Estimates, from a fitted model

For each compound: ML-estimated heat of formation [eV/atom]; ML-estimated highest phonon frequency [cm⁻¹]; ML-estimated bulk modulus [gigapascals]; ML-estimated α_L [10⁻⁶/K]
Ge3O4, -1.66 780 57 12
Se₃Sn, -0.36 250 27.1 16
Er₂Se₂Te, -1.88 190 47.7 9
DyO₃Yb, -3.84 620 156 8
K2HN, -0.26 2200 18.7 29
CeNbSe₄, -1.37 260 60 13
GdSc, -0.12 170 45.6 10
BaNi3Au2F14, -2.08 630 40.7 17
Mn₀.₅Co₀.₅, -0.15 250 168 10
CrO₃P, -2.28 1100 76 9
Ni₂Sr, -0.09 230 83 16
AlF₁₃Ge₅, -2.50 650 20.8 23
Br₃Lu, -2.12 210 17.7 22
ErBrO, -3.28 520 44.9 17
Ag₂O₂₅S₇Sr₃, -1.86 1300 44.8 17
Cr₀.₆₇S₁.₉₆Se₀.₀₄, -0.62 500 49.0 13
Mo2P2SeO10, -2.02 1200 38.5 13
Ag₂Sb, 0.01 150 73 22
AuCsF₄, -1.88 570 17.7 29
Lu5Se3, -1.45 180 77 13
PrTaO4, -3.52 820 156 9
Rb5Bi3Se7, -0.89 170 22.7 25
O₇Rb₂W₂, -2.31 960 54 19
CoHg3(SeCl2)2, -0.68 330 26.6 26